Surrogate-model predictions

orthorhombic CsCuO (100)/t-ZrO2 (001) was studied in ML-predicted r2SCAN+rVV10, where its W_sep equals 1 J m-2. Within ML-predicted r2SCAN+rVV10, hexagonal TiB2 (0001)/γ-Ni (111) is found to have a W_sep of 5.8 J m-2. Within ML-predicted r2SCAN+rVV10, cubic ZrB12 (111)/orthorhombic YCrO3 (110) (remark: this method failed a lab check: work of separation) is found to have a W_sep of 1.9 J m-2. Within ML-predicted r2SCAN+rVV10, body-centered cubic Ra (100)/monoclinic Al2O3 (100) (remark: this method failed a lab check: work of separation) is found to have a W_sep of 0.4 J m-2. Within ML-predicted r2SCAN+rVV10, cubic ZrMo2 (110)/B1 KF (100) (remark: this method failed a lab check: work of separation) is found to have a W_sep of 0.7 J m-2. Within ML-predicted r2SCAN+rVV10, P-3m1 Ta2C(0001) on R-3m As(0001) is found to have a W_sep of 2.4 J m-2. Within ML-predicted r2SCAN+rVV10, I4/mmm TiGa3(001) on Fm-3m K2O(111) (remark: this method failed a lab check: work of separation) is found to have a W_sep of 0.5 J m-2. Within ML-predicted r2SCAN+rVV10, Fd-3m MgCu2(110) on Pnnm Pd2B(110) is found to have a W_sep of 3.1 J m-2.